Estimates for ideal, clean interfaces

GaP(100) [F-43m]/BeTe(100) [F-43m] by estimated r2SCAN+rVV10 -> W_sep 1.5 J/m²
P6/mmm MgB2(10-11) on I-42m Cu2HgSiTe4(001) by estimated r2SCAN+rVV10 (remark: this method failed a lab check: work of separation) -> W_sep 0.97 J/m²
Ni3Sn4(100) [C2/m]/Si(100) [Fd-3m] by estimated r2SCAN+rVV10 (remark: this method failed a lab check: work of separation) -> W_sep 3.11 J/m²
LaZn(110) [Pm-3m]/Li(100) [Im-3m] by estimated r2SCAN+rVV10 -> W_sep 1.1 J/m²
Ga(010) on TiO2(110) (brookite structure) by estimated r2SCAN+rVV10 (remark: this method failed a lab check: a work of adhesion's change between two substrates) -> W_sep 0.66 J/m²
LaRu2(100) [Fd-3m]/YRh2(100) [Fd-3m] by estimated r2SCAN+rVV10 -> W_sep 4.12 J/m²
interface between Cu(111) and N-ended TaN(11−21) (ε-TaN structure) by estimated r2SCAN+rVV10 (remark: this method has passed no lab check, and failed one on pairs that react) -> W_sep 2.4 J/m²
TiPtGe(100) [F-43m]/BaHCl(101) [P4/nmm] by estimated r2SCAN+rVV10 -> W_sep 1.35 J/m²
ZnO(10-10) [P6_3mc]/LaLuO3(111) [Pnma] by estimated r2SCAN+rVV10 -> W_sep 1.28 J/m²
Cu2GeTe3(101) [Imm2]/CaMg2N2(0001) [P-3m1] by estimated r2SCAN+rVV10 (remark: this method failed a lab check: work of separation) -> W_sep 0.95 J/m²
Fm-3m MgO(100) on P212121 KAs(001) by estimated r2SCAN+rVV10 -> W_sep 0.3 J/m²
MoP2(021) [Cmc2_1]/TaSi2(10-11) [P6_422] by estimated r2SCAN+rVV10 -> W_sep 2.66 J/m²
NbRu(101) [P4/mmm]/GeO2(101) [P4_2/mnm] by estimated r2SCAN+rVV10 (remark: this method failed a lab check: work of separation) -> W_sep 3.65 J/m²
SmRh(110) [Pm-3m]/LuRh2(110) [Fd-3m] by estimated r2SCAN+rVV10 -> W_sep 3.34 J/m²
Pb(100) [Fm-3m]/TiGe2(111) [Fddd] by estimated r2SCAN+rVV10 -> W_sep 0.98 J/m²
interface between Pt3Sn(111) and Ti-ended Ti2SC(0001) (211 MAX structure) by estimated r2SCAN+rVV10 (remark: this method has passed no lab check, and failed one on pairs that react) -> W_sep 4.9 J/m²
Im-3m Mo(100) on I-4 ZnIn2Te4(100) by estimated r2SCAN+rVV10 (remark: this method failed a lab check: work of separation) -> W_sep 2.03 J/m²
NbB(010) [Cmcm]/CaZn2As2(10-11) [P-3m1] by estimated r2SCAN+rVV10 (remark: this method failed a lab check: work of separation) -> W_sep 2.07 J/m²
Ir(110) [Fm-3m]/NbGa3(101) [I4/mmm] by estimated r2SCAN+rVV10 -> W_sep 4.7 J/m²
Fe(110) [Im-3m]/Li2S(111) [Fm-3m] by estimated r2SCAN+rVV10 (remark: this method failed a lab check: work of separation) -> W_sep 0.67 J/m²
Y3Ge5(011) [Fdd2]/PdGe(011) [Pnma] by estimated r2SCAN+rVV10 -> W_sep 1.75 J/m²
Im-3m Fe(111) on P-3m1 BaMg2Sb2(0001) by estimated r2SCAN+rVV10 (remark: this method failed a lab check: work of separation) -> W_sep 1.95 J/m²
Zr5Te4(110) [I4/m]/PtSn2(110) [Fm-3m] by estimated r2SCAN+rVV10 -> W_sep 1.1 J/m²
RuTe2(110) [Pa-3]/BaCeO3(001) [Pnma] by estimated r2SCAN+rVV10 -> W_sep 0.87 J/m²